## Au6Mn2Rh (space group C2/m)
ML-DFT (r2SCAN) results
optical dielectric constant (imaginary part, 633 nm): 21.3

## FeHfMgZn (space group I-4m2)
ML-DFT (r2SCAN) results
bulk modulus of elasticity: 92 GPa